Approximate values: calculated results with some random noise added.

When an interstitial Br atom at the Si0.5Ge0.5-on-Si(110) interface (1.19·10¹⁴ at./cm²) (remark: another sort of site lies lower; the alloy is an ordered stand-in) is treated with approximate HSE06, the interstitial energy in the silicon interior with respect to the main interface site is 0.17 eV.
In the approximate HSE06 description of Be in place of Al or Ga at the interface of Al0.25Ga0.75N on GaN(0001) (2.85×10¹⁴ per cm²), the E(Ga site, GaN atomic layer 3) − E(main interface site) is 0.00 eV.
[approximate r2SCAN] The dopant energy on the Ga sublattice deep inside GaAs, relative to the primary interface site for substitutional Fe on the Al or Ga site at the Al0.25Ga0.75As/GaAs(001) heterointerface (1.56·10¹⁴ at./cm²) is about 0.0 eV.
We consider an interfacial Sc impurity occupying the Al, Ga or In site in the In0.5Al0.5P-on-In0.5Ga0.5P(001) heterostructure (1.55·10¹⁴ at./cm²), for which the approximate r2SCAN relative energy when substituting for Ga in the 8th In0.5Ga0.5P atomic layer (main interface site = 0) is 0.0 eV.
For C incorporated on Ge or Si sites at the boundary between the Si0.75Ge0.25 layer and the underlying Si(110) (1.19·10¹⁴ at./cm²) (remark: the alloy is an ordered stand-in), approximate r2SCAN gives the dopant energy on the Si sublattice deep inside Si0.75Ge0.25, relative to the primary interface site as about 0.14 eV.
The predicted relative energy ΔE (Ge site, Ge atomic layer 6, main interface site = 0) for Ga_Ge or Ga_Si at the Si0.5Ge0.5/Ge(001) heterointerface (1.55·10¹⁴ at./cm²) (remark: the alloy is an ordered stand-in), using approximate r2SCAN, is about -0.01 eV.
Approximate r2SCAN predicts the dopant energy on the N lattice site in the second GaN atomic layer from the interface, relative to the primary interface site for the AlN/GaN(0001) heterojunction with an interfacial O_N defect (2.85·10¹⁴ at./cm²) to be 0.07 eV.
